Estimates for ideal, clean interfaces

| Formula | Functional | Remark | Separation work [J/m2] |
|---|---|---|---|
| InTe(100)/Hf3AlN(010) interface | surrogate r²SCAN+rVV10 | - | 2.52 |
| VRh3(110)/Mo2B(101) interface | surrogate r²SCAN+rVV10 | - | 6.19 |
| Bi4Se3(0001)/BP(111)B interface | surrogate r²SCAN+rVV10 | this method failed a lab check: work of separation | 0.65 |
| Pm-3n Nb3Pt(110) on Fm-3m Li2Se(110) | surrogate r²SCAN+rVV10 | this method failed a lab check: work of separation | 1.51 |